Machine-learning estimates, not calculations

Compound; Space group; Case; Theory; Result
germanium; -; nearest-neighbour configuration of Te on the Ge sublattice and substitutional Zn on the Ge site; surrogate HSE06; complex binding energy with E_F at the valence band's top 1.45 eV
wurtzite AlN; -; nearest-neighbor pair of a Cr atom at an interstitial site and S in place of one N atom; surrogate HSE06; binding energy of the pair in charge state 0 0.88 eV
diamond cubic Si; -; nearest-neighbor pair of a Li interstitial and O substituting for Si; surrogate HSE06; fixed-charge binding energy for O_Si(-1) + Li_i(+1) → O_Si–Li_i(0) 1.35 eV
romarchite (SnO); -; Mo_Sn-Mn_i pair; surrogate HSE06; binding energy (positive if they attract) (Mo_Sn(+1) + Mn_i(+2) → Mo_Sn–Mn_i(+3)) 0.13 eV
quartz-type GeO2; -; Al on Ge's site next to interstitial C; estimated HSE06; binding energy (positive if they attract) (between neutral defects) 3.49 eV
wurtzite GaN; -; Mo on Ga's site next to P on Ga's site; estimated HSE06; binding energy (positive if they attract) (Mo_Ga(+1) + P_Ga(+2) → Mo_Ga–P_Ga(+3)) -0.63 eV
quartz (SiO2); P3221; B occupying one Si site with the Fe_i defect as its nearest neighbour; ML-estimated HSE06; binding energy at E_F = mid-gap 1.79 eV
β-Si3N4; P63/m; P on Si's site next to interstitial Na; ML-HSE06; equilibrium binding energy at the valence band's top -0.65 eV
Cu2O; Pn-3m; Ca at a Cu site paired with interstitial O; ML-estimated HSE06; pair binding energy (Ca_Cu(+1) + O_i(-2) → Ca_Cu–O_i(-1)) 1.97 eV
cubic Y2O3; Ia-3; hafnium atom occupying an yttrium site paired with substitutional zinc on the yttrium sublattice; ML-HSE06; binding energy of the complex formed via Hf_Y(+1) + Zn_Y(-1) → Hf_Y–Zn_Y(0) 0.5 eV
zinc-blende GaAs; F-43m; nearest-neighbor pair of a Cr atom at an interstitial site and an As vacancy; ML-predicted HSE06; binding energy when E_F lies at the valence band's top 0.59 eV
α-Al2O3; -; nearest-neighbor pair of a K_i interstitial and substitutional titanium on the aluminum sublattice; ML-predicted HSE06; binding energy in the neutral charge state 2.75 eV
c-In2O3; -; Cl_O-Zn_In complex; surrogate HSE06; pair binding energy (Cl_O(+1) + Zn_In(+1) → Cl_O–Zn_In(+2)) 0.24 eV
rutile TiO2; -; 1NN complex of the Mo-on-Ti substitution with Al at a site normally held by Ti; ML-estimated HSE06; binding energy (positive if they attract) (Fermi level at mid-gap) 0.18 eV
zinc-blende InP; F-43m; Zn on the In sublattice next to a single Mo atom replacing In; ML-estimated HSE06; binding energy (positive if they attract) (Mo_In(+2) + Zn_In(-1) → Mo_In–Zn_In(+1)) 0.56 eV
h-BN; P63/mmc; first-neighbour pair formed by the Zn_B substitutional defect and the C-on-N substitution; estimated HSE06; association energy for C_N(0) + Zn_B(+1) → C_N–Zn_B(+1) 1.29 eV
SiGe, ordered as zinc blende (the real alloy is random); -; nearest-neighbor pair of a Mg_Ge substitution and Ga at a Si site; ML-estimated HSE06; binding energy evaluated at the valence band's top 0.64 eV
monoclinic HfO2; -; single H interstitial as a nearest neighbour of As at a site normally held by O; ML-HSE06; defect-pair binding energy for As_O(+5) + H_i(+1) → As_O–H_i(+6) -0.74 eV
wurtzite ZnO; -; complex of N in place of one O atom and a Ni_i interstitial; ML-predicted HSE06; neutral binding energy 1.85 eV
monoclinic ZrO2; -; first-neighbour pair formed by a vacancy on the Zr sublattice and interstitial F; estimated HSE06; binding energy (positive if they attract) (v_Zr(0) + F_i(-1) → v_Zr–F_i(-1)) 1.72 eV
4H-SiC; P63mc; substitutional Fe on the Si sublattice beside substitutional F on the C sublattice; surrogate HSE06; complex binding energy, F_C(+1) + Fe_Si(0) → F_C–Fe_Si(+1) 2.46 eV
crystalline InGaZnO4, with Ga and Zn ordered in rows; -; Hf on Ga's site next to Y on Ga's site; surrogate HSE06; Fermi-level-dependent binding energy at mid-gap 0.16 eV
diamond; -; Si_C-Sn_C complex; surrogate HSE06; binding energy associated with Si_C(0) + Sn_C(0) → Si_C–Sn_C(0) -3.18 eV
CuAu-I ordered InGaAs2; P-4m2; Zr atom occupying an In site beside a Ta atom occupying an In site, an ordered alloy; estimated HSE06; E_B (neutral) 0.08 eV